Machine-learning estimates, not calculations

Calculations on a complex of a V_O vacancy and a sodium atom at an interstitial site in monoclinic HfO2 with ML-HSE06 (remark: shallow levels aren't counted) yield a ε(0/-1) − E_V of 5.18 eV. With surrogate HSE06, we obtain for a complex of one Hf atom in place of a host Al atom and the Li-on-Al substitution at nearest-neighbour separation in α-Al2O3 a neutral binding energy of 6.54 eV. With surrogate HSE06, we obtain for Li substituting for Si directly beside Ga on the Si sublattice in α-quartz SiO2 (remark: shallow levels aren't counted) a +1/0 ionization level above the VBM of 1.24 eV. With ML-HSE06, we obtain for interstitial nickel beside oxygen substituting for nitrogen in orthorhombic Si2N2O a binding energy of the -1 complex of 1.34 eV. Calculations on a nearest-neighbor pair of a Co_i interstitial and substitutional N on the O sublattice in cubic Y2O3 (Ia-3) with ML-HSE06 (remark: shallow levels aren't counted) yield a transition level below conduction band (+4/+2) of 4.63 eV. With ML-predicted HSE06, we obtain for a nearest-neighbor pair of interstitial O and an extra, interstitial Cu atom in monoclinic ZrO2 (remark: shallow levels aren't counted) a 0/-1 level, VBM-referenced of 2.87 eV. With ML-estimated HSE06, we obtain for P in place of one Si atom paired with a Fe interstitial in 4H-SiC an energy lowering upon pairing, P_Si(+1) + Fe_i(0) → P_Si–Fe_i(+1) of 0.09 eV. Calculations on Ta on In's site next to W on In's site in bixbyite In2O3 (Ia-3) with ML-HSE06 yield a charge-conserving binding energy for Ta_In(+2) + W_In(+3) + e⁻ → Ta_In–W_In(+4) of -1.14 eV. Calculations on the Ga_Zn-Na_In pair in crystalline InGaZnO4, with Ga and Zn ordered in rows with estimated HSE06 (remark: shallow levels aren't counted) yield a (+1/0) level measured from the valence band maximum of 0.26 eV. Calculations on Se on P's site next to interstitial Li in cubic GaP with ML-predicted HSE06 yield a complex binding energy for total charge 0 of -0.15 eV. With surrogate r2SCAN, we obtain for B substituting Ni and migrating via a Ni vacancy in NiSi (orthorhombic) an energy barrier for diffusion (excluding formation) of 1.85 eV. Calculations on the Na_i defect in the first coordination shell of O occupying one Si site in c-Si with ML-predicted HSE06 yield a E_B (neutral) of 1.38 eV. With ML-estimated r2SCAN, we obtain for Pd in interstitial configuration [0] in ZnS (zinc-blende) a rate-limiting migration barrier of 0.62 eV. With estimated HSE06 hybrid DFT, we obtain for Zn on Ga's site next to interstitial vanadium (V, which isn't a vacancy) in wurtzite GaN (P63mc) an E_bind ((Zn_Ga–vanadiumᵢ)⁰ from Zn_Ga⁻¹ + vanadiumᵢ⁺¹, positive if bound) of 0.98 eV. With ML-estimated HSE06, we obtain for a chlorine atom at an interstitial site beside tellurium substituting for antimony in zinc-blende GaSb (F-43m) a reaction energy gain for Te_Sb(+1) + Cl_i(+1) → Te_Sb–Cl_i(+2) of -0.04 eV. Calculations on a Si_C substitution next to a C interstitial in diamond with ML-estimated HSE06 yield a binding energy of the complex formed via Si_C(0) + C_i(+1) → Si_C–C_i(+1) of 1.29 eV.